ML-HSE06 gives Br on S's site in Cu2ZnSiS4 [I-42m] (remark: further charges may be stable) a trap level Et − Ev (0/-) of 2.12 eV.